Estimated by a model fitted to DFT

α-quartz SiO2 (P3221), Na on Si's site next to a vacancy of O by ML-predicted HSE06 => binding energy (positive if they attract) (between neutral defects) 5.51 eV
zinc-blende GaAs, C_As substitution next to substitutional Ga on the As sublattice by surrogate HSE06 => Fermi-level-dependent binding energy at mid-gap 0 eV
rock-salt MgO, substitutional boron on the magnesium sublattice paired with a K_i interstitial by ML-HSE06 => binding energy, neutral complex from neutral partners 1.78 eV
monoclinic ZrO2, nearest-neighbor pair of a Cr interstitial and La in place of one Zr atom by ML-predicted HSE06 => pair binding energy (La_Zr(0) + Cr_i(+3) → La_Zr–Cr_i(+3)) 0.49 eV